Machine-learning estimates, not calculations

With ML-predicted HSE06, we obtain for a nearest-neighbor Sr_Hf–Nb_Hf pair in polar orthorhombic hafnium oxide in Pca2_1 an association energy (Nb_Hf (q = +1) + Sr_Hf (q = 0) → (Nb_Hf-Sr_Hf) (q = +1), energy cost of separating the pair) of 0.36 eV.

With ML-estimated HSE06, we obtain for As on O's site next to Be on Hf's site in HfZrO4 in Pc (an ordered alloy) (remark: shallow levels aren't counted) a trap level Et − Ev (+1/+3) of 2.43 eV.

Calculations on a nearest-neighbor Fe_i–Br_O pair in alpha-quartz silica with estimated HSE06 yield an association energy (Br_O (q = +1) + Fe_i (q = +2) → (Br_O-Fe_i) (q = +3), energy cost of separating the pair) of -1.61 eV.

With ML-estimated HSE06, we obtain for a nearest-neighbor Pd_Si–O_C pair in 4H-silicon carbide an association energy (O_C (q = +1) + Pd_Si (q = -1) → (O_C-Pd_Si) (q = 0), energy cost of separating the pair) of 3.1 eV.